ML-HSE06 gives F substituting for Te (F_Te) in monoclinic HfRb2Te3 (P21/c, no. 14) (remark: further charges may be stable) an acceptor level (0/1-) above Ev of 1.2 eV. ML-r2SCAN predicts that triclinic LaTaO4 (P-1, no. 2) has a κL (avg., isotopically pure, 300 K, r2SCAN-BTE) of 2.9 W/(m K). ML-r2SCAN+rVV10 predicts that a-Al3Ge21As17Se59 (at.%) (remark: a learned potential made the glass) has a dens. of 4.3 g/cm³. ML-r2SCAN gives the (10-11) rhombohedral SnMg6Ca2N6 surface (R-3, no. 148) (from the bulk band edges) a VBM depth below vacuum of 3.2 eV. ML-r2SCAN+rVV10 gives the (211) cubic YbRbFr2F6 surface (Fm-3m, no. 225) a VBM depth below vacuum of 5.0 eV. ML-r2SCAN+rVV10 predicts that monoclinic CdCa2Se3 (C2/c, no. 15) has a hole effective mass mh* of 0.8 mₑ. ML-r2SCAN predicts that Zr56Ni20P24 metallic glass (at.%) (remark: a learned potential made the glass; the modulus is about 15% above a fully relaxed glass's) has a Young's modulus of 122 GPa. ML-r2SCAN+rVV10 with HSE06 band edges gives the Gd3BiO3(100)/Bi2O2Se(101) heterointerface (remark: 4f levels left out) a valence band step from Bi2O2Se to Gd3BiO3 of 2.3 eV. ML-r2SCAN+rVV10 with HSE06 band edges predicts that the Cu2ZnSiS4(010)/YOF(0001) heterointerface has a valence band step from YOF to Cu2ZnSiS4 of 2.0 eV. ML-r2SCAN gives the interface between Lu3W and Al2O3 (remark: a learned potential made the glass) an unrelaxed work of separation of 3.8 J/m^2. ML-r2SCAN and HSE06 gives cubic Zr4CdZn3O12 (Im-3, no. 204) an electronic part of the relative permittivity (εel) of 4.5. ML-r2SCAN predicts that orthorhombic SnMg3Sr (Pnma, no. 62) has an enthalpy of formation of -0.3 eV atom⁻¹. ML-r2SCAN with HSE06 band edges gives Pt2Si on GaP(001) (remark: this method failed a lab check) a barrier height ΦBn of 1.3 eV. ML-r2SCAN+rVV10 with HSE06 band edges predicts that the BaO(001)–CuPd(110) interface has a barrier height ΦBn of 1.8 eV. ML-r2SCAN gives a VIr3/Si(100) Schottky contact, with H segregated at the interface an interfacial energy σ of 0.0 J/m^2. ML-r2SCAN predicts that trigonal Ru2BiBa3O9 (P-3m1, no. 164) has a predicted band-gap energy of 0.0 eV.